Surrogate-model predictions

Q: What does estimated HSE give for Ni on Zr's site next to Zn on Zr's site in monoclinic ZrO2 (space group P21/c)?
A: The E_bind ((Ni_Zr-Zn_Zr) (q = +1) from Ni_Zr (q = +1) + Zn_Zr (q = 0), energy cost of separating the pair) is 0.83 eV.

Task: estimate the ML-predicted HSE result for hydrogen in an interstitial position paired with manganese in an interstitial position in Ge.
Answer: E_bind (neutral pair from neutral constituents, energy cost of separating the pair) 1.99 eV

Q: What does ML-HSE give for substitutional tin paired with substitutional tellurium in cubic diamond (C)?
A: The E_bind ((Sn_C-Te_C) (q = 0) from Sn_C (q = 0) + Te_C (q = 0), energy cost of separating the pair) is -1.21 eV.

Task: estimate the ML-estimated HSE result for a fluorine-for-oxygen substitution paired with a phosphorus-for-oxygen substitution in alpha-Al₂O₃ (space group R3̄c, no. 167).
Answer: E_bind (neutral pair from neutral constituents, energy cost of separating the pair) 5.21 eV

Task: estimate the surrogate HSE result for a vacancy paired with vanadium in an interstitial position in Si.
Answer: E_bind (E_F = E_v + E_g/2, energy cost of separating the pair) 2.65 eV

Task: estimate the ML-HSE result for a bismuth-for-silicon substitution paired with a lanthanum-for-carbon substitution in 4H-SiC (space group P6₃mc, no. 186).
Answer: E_bind ((Bi_Si-La_C) (q = +4) from Bi_Si (q = +1) + La_C (q = +3), energy cost of separating the pair) -0.39 eV

Task: estimate the surrogate HSE result for Ga on Sn's site next to interstitial Cl in rutile SnO2 (space group P42/mnm).
Answer: E_bind ((Ga_Sn-Clᵢ) (q = +2) from Ga_Sn (q = +1) + Clᵢ (q = +1), energy cost of separating the pair) 0.93 eV

Q: What does estimated HSE give for a germanium-for-zinc substitution paired with carbon in an interstitial position in ZnO?
A: The E_bind ((Ge_Zn-Cᵢ) (q = +3) from Ge_Zn (q = +2) + Cᵢ (q = +1), energy cost of separating the pair) is -1.01 eV.

Q: What does ML-HSE give for a carbon-for-nitrogen substitution paired with a phosphorus-for-nitrogen substitution in beta-Si₃N₄?
A: The E_bind ((C_N-P_N) (q = +2) from C_N (q = +1) + P_N (q = +1), energy cost of separating the pair) is 0.92 eV.

Q: What does ML-HSE give for a rhenium-for-tungsten substitution paired with carbon in an interstitial position in 2H-WSe₂ (space group P6₃/mmc, no. 194)?
A: The E_bind ((Re_W-Cᵢ) (q = +2) from Re_W (q = +1) + Cᵢ (q = +1), energy cost of separating the pair) is -0.13 eV.

Q: What does estimated HSE give for a carbon-for-arsenic substitution paired with an indium-for-boron substitution in cubic BAs (space group F4̄3m, no. 216)?
A: The E_bind ((C_As-In_B) (q = -1) from C_As (q = -1) + In_B (q = 0), energy cost of separating the pair) is 0.67 eV.

Task: estimate the surrogate HSE result for Ca on Hf's site next to interstitial Mn in monoclinic HfO2 (space group P21/c).
Answer: E_bind (Fermi level at the host's own trapped hole's level, energy cost of separating the pair) 0.57 eV